Surrogate-model predictions

Task: estimate the ML-predicted r²SCAN+rVV10 result for orthorhombic Ru4Si3 (001)/hexagonal CdS (10-10) (remark: this method failed a lab check: work of separation).
Answer: work per unit area to separate the interface into two free surfaces 1.27 J m-2

Q: What does ML-predicted r²SCAN+rVV10 give for rhombohedral KErTe2 (10-14)/β-BeO2H2 (001)?
A: The work per unit area to separate the interface into two free surfaces is 0.77 J m-2.